Approximate values from a learned model for materials that may not exist (not calculations)

With ML-r2SCAN+rVV10, we obtain for amorphous Ta85Ti15 oxide (remark: a learned potential made the glass) an E of 95 GPa.
Calculations on an oxygen-site vacancy (V_{O}) in orthorhombic Mo₂O₁₁P₂ (#62) with ML-r2SCAN with HSE06 band edges (remark: further charges may be stable) yield a (+1/0) charge transition level above the VBM of 3.3 eV.
Calculations on olivine-type Mg₂GeS₄ with ML-hybrid DFT (HSE06) yield a predicted bandgap energy of 3.4 eV.
With ML-DFT (r2SCAN), we obtain for orthorhombic ZnCoHf (#74) a shear modulus of 74 GPa.
With ML-DFT (r2SCAN), we obtain for a film of Ba₃Ga on a-ZrO₂ (remark: a learned potential made the glass) an unrelaxed work of separation of 2.8 J m⁻².
With ML-hybrid DFT (HSE06), we obtain for CaZnF6 (R-3) a predicted bandgap energy of 1.7 eV.
With ML-r2SCAN, averaged at 300 K, over all directions, we obtain for tetragonal YBa₂KS₄ (#121) an average hole effective mass of 1.6 m_e.
With ML-RPBE, we obtain for a (101̄2)-oriented hexagonal ZnSrGe surface (#194) a H adsorption energy (RPBE) of -0.5 eV.
With ML-r2SCAN+rVV10, we obtain for a (0001)-oriented rhombohedral DySiO surface (#166) (remark: 4f levels left out) an E_vac − E_VBM of 3.2 eV.
With ML-PBEsol+SOC, we obtain for tetragonal Ga₅PtNb (#123) a room-temperature resistivity of 29 μΩ-cm.
With ML-DFT (r2SCAN), we obtain for orthorhombic Al₃CuLa₂ (#44) a predicted bandgap energy of 0.0 eV.
With ML-DFT (r2SCAN), we obtain for a film of LuSc on a-HfO₂ (remark: a learned potential made the glass; this method failed a lab check) an effective metal work function of 3.3 eV.